Ni(111)–Li2O(110) (antifluorite type) interface by ML-r²SCAN+rVV10 with HSE06 band edges -> n-SBH 3.6 eV
TiN(001)–Sc2Si2O7(110) (thortveitite type) interface by ML-r²SCAN+rVV10 with HSE06 band edges -> n-SBH 1.3 eV
Pd(111)–Nb2O5(111) (B-type pentoxide type) interface by ML-r²SCAN+rVV10 with HSE06 band edges -> n-SBH 1.0 eV
Ni(001)–LaGaO3(010) (orthorhombic perovskite type) interface by ML-r²SCAN+rVV10 with HSE06 band edges -> n-SBH 2.8 eV